Machine-learning estimates, not calculations

We ran surrogate r2SCAN+rVV10 on Ti(0001) on ZrC(001) (rock salt structure) (remark: this method has passed no lab check, and failed one on pairs that react) and found that its work of separation is 3.53 J/m².